Approximate values from a learned model (not calculations)

Calculations on ZnS0.125Te0.875/In0.5Al0.375Ga0.125As on InP(001) with ML-HSE06+SOC (remark: this method failed a lab check) yield a conduction band offset Ec(In₀.₅Al₀.₃₇₅Ga₀.₁₂₅As) − Ec(ZnS₀.₁₂₅Te₀.₈₇₅) of -0.9 eV.
With ML-HSE06+SOC, we obtain for the In₀.₀₆₂₅Al₀.₆₂₅Ga₀.₃₁₂₅As₀.₈₁₂₅P₀.₁₈₇₅/AlP heterojunction on ZnSe₀.₉₃₇₅Te₀.₀₆₂₅(001) (remark: this method failed a lab check) a conduction band offset Ec(AlP) − Ec(In₀.₀₆₂₅Al₀.₆₂₅Ga₀.₃₁₂₅As₀.₈₁₂₅P₀.₁₈₇₅) of -0.6 eV.
With ML-HSE06+SOC, we obtain for the In₀.₂₅Al₀.₅₆₂₅Ga₀.₁₈₇₅As/Al₀.₅₆₂₅Ga₀.₄₃₇₅As₀.₆₂₅P₀.₃₇₅ heterojunction on InP(001) (remark: this method failed a lab check) a conduction band offset Ec(Al₀.₅₆₂₅Ga₀.₄₃₇₅As₀.₆₂₅P₀.₃₇₅) − Ec(In₀.₂₅Al₀.₅₆₂₅Ga₀.₁₈₇₅As) of -0.1 eV.
Calculations on the InAs/In₀.₆₂₅Al₀.₁₂₅Ga₀.₂₅As heterojunction on In₀.₈₇₅Al₀.₁₂₅As(001) with ML-HSE06+SOC (remark: this method failed a lab check) yield a conduction band offset Ec(In₀.₆₂₅Al₀.₁₂₅Ga₀.₂₅As) − Ec(InAs) of 0.2 eV.
With ML-HSE06+SOC, we obtain for the InGaAs (12.5% In)/InGaAs (31.25% In) heterojunction on In₀.₂₅Ga₀.₇₅As(001) (remark: this method failed a lab check) a conduction band offset Ec(In₀.₃₁₂₅Ga₀.₆₈₇₅As) − Ec(In₀.₁₂₅Ga₀.₈₇₅As) of -0.1 eV.
Calculations on the GaP/SiGe (43.75% Ge) heterojunction on GaAs(001) with ML-HSE06+SOC (remark: this method failed a lab check) yield a conduction band offset Ec(Si₀.₅₆₂₅Ge₀.₄₃₇₅) − Ec(GaP) of -0.3 eV.
Calculations on In0.75Al0.1875Ga0.0625As/Al0.0625Ga0.9375As on In0.875Al0.125As(001) with ML-HSE06+SOC (remark: this method failed a lab check) yield a conduction band offset Ec(Al₀.₀₆₂₅Ga₀.₉₃₇₅As) − Ec(In₀.₇₅Al₀.₁₈₇₅Ga₀.₀₆₂₅As) of 0.1 eV.
With ML-HSE06+SOC, we obtain for the In₀.₈₁₂₅Ga₀.₁₈₇₅As₀.₈₇₅Sb₀.₁₂₅/AlAsSb (75% Sb) heterojunction on In₀.₈₇₅Al₀.₁₂₅As(001) (remark: this method failed a lab check) a conduction band offset Ec(AlAs₀.₂₅Sb₀.₇₅) − Ec(In₀.₈₁₂₅Ga₀.₁₈₇₅As₀.₈₇₅Sb₀.₁₂₅) of 1.2 eV.
Calculations on Zn0.1875Cd0.8125Se/In0.3125Al0.6875As0.8125Sb0.1875 on InP(001) with ML-HSE06+SOC (remark: this method failed a lab check) yield a conduction band offset Ec(In₀.₃₁₂₅Al₀.₆₈₇₅As₀.₈₁₂₅Sb₀.₁₈₇₅) − Ec(Zn₀.₁₈₇₅Cd₀.₈₁₂₅Se) of 0.8 eV.
With ML-HSE06+SOC, we obtain for the In₀.₁₂₅Al₀.₈₇₅As₀.₀₆₂₅Sb₀.₉₃₇₅/In₀.₅Al₀.₅As₀.₅Sb₀.₅ heterojunction on AlSb(001) (remark: this method failed a lab check) a conduction band offset Ec(In₀.₅Al₀.₅As₀.₅Sb₀.₅) − Ec(In₀.₁₂₅Al₀.₈₇₅As₀.₀₆₂₅Sb₀.₉₃₇₅) of -0.6 eV.
With ML-HSE06+SOC, we obtain for the InAsP (6.25% P)/AlGaSb (75% Al) heterojunction on InAs(001) (remark: this method failed a lab check) a conduction band offset Ec(Al₀.₇₅Ga₀.₂₅Sb) − Ec(InAs₀.₉₃₇₅P₀.₀₆₂₅) of 1.3 eV.
With ML-HSE06+SOC, we obtain for InAs0.625P0.375/AlAs0.5625Sb0.4375 on Al0.9375Ga0.0625Sb(001) (remark: this method failed a lab check) a conduction band offset Ec(AlAs₀.₅₆₂₅Sb₀.₄₃₇₅) − Ec(InAs₀.₆₂₅P₀.₃₇₅) of 0.8 eV.